Predictions of a model fitted to DFT for possibly hypothetical materials (not calculations):

formula & space group & theory & remark & result \\
\hline
YB$_{12}$ deposited on InP(001) & - & ML-r2SCAN with HSE06 band edges & this method failed a lab check & n-SBH 0.17 eV \\
β-(Al$_x$Ga$_{1-x}$)$_2$O$_3$ (x = 0.75)/β-AlIn$_x$Ga$_{1-x}$O$_3$ (x = 0.5) interface on a ($\bar{2}$01) β-Ga$_2$O$_3$ substrate & - & an ML model of a dielectric-dependent hybrid + SOC & this method failed a lab check & conduction band offset (β-AlIn$_{0.5}$Ga$_{0.5}$O$_3$ relative to β-Al$_{1.5}$Ga$_{0.5}$O$_3$) -0.93 eV \\
monoclinic Mg$_2$CdZnTe$_4$ & Cm, #8 & ML-hybrid DFT (HSE06) & - & estimated electronic band gap 2.42 eV \\
tetragonal LiCd$_2$GaTe$_4$ & I$\bar{4}$, #82 & ML-DFT (r2SCAN) & - & enthalpy of formation -0.64 eV per atom \\
BaP2 & C2/m & ML-r2SCAN+rVV10 & - & hole eff. mass 0.83 m_0 \\
Sr6Y2Ga4O15 & P2/c & ML-DFT (r2SCAN) & - & optical dielectric constant 3.45 \\
hexagonal Y$_2$Cd$_3$Zn$_6$ & P$\bar{6}$2m, #189 & ML-DFT (r2SCAN) & - & plasma frequency ω$_p$ 4.49 eV \\
TiNb/ZrO$_2$ gate stack & - & ML-DFT (r2SCAN) & a learned potential made the glass & ideal work of separation with unrelaxed surfaces 4.16 J/m^2 \\